A fitted model's guesses for materials that may not exist (not simulated directly)

We ran ML-DFT-r2SCAN on Ga3Mg6Nb2O18Ta (R-3c) (at 300 kelvin) and found that its median lifetime of heat-carrying phonons is 10 ps.

When B4Ga3LaO12 (R32) (at 300 kelvin) is calculated with ML-DFT-r2SCAN, the median lifetime of heat-carrying phonons is 5 ps.

When CrO(SeO3) (P21/c) (at 300 K) is calculated with ML-r²SCAN+U, the median lifetime of heat-carrying phonons is 8 ps.

We ran ML-DFT-r2SCAN on Be2O7Pr2Si (P212121) (at 300 kelvin) and found that its median lifetime of heat-carrying phonons is 19 ps.

When CaS4Se (P-3) (at 300 kelvin) is calculated with ML-DFT-r2SCAN, the median lifetime of heat-carrying phonons is 5 ps.

When Ge5Ir5Nb4 (I-4) (at 300 kelvin) is calculated with ML-DFT-r2SCAN, the median lifetime of heat-carrying phonons is 34 ps.

When TlAgTe3 (C2/c) (at 300 K) is calculated with ML-r²SCAN+rVV10, the median lifetime of heat-carrying phonons is 5 ps.

When Ba3O23Sn3Te4Y2 (P-1) (at 300 kelvin) is calculated with ML-r²SCAN+U, the median lifetime of heat-carrying phonons is 13 ps.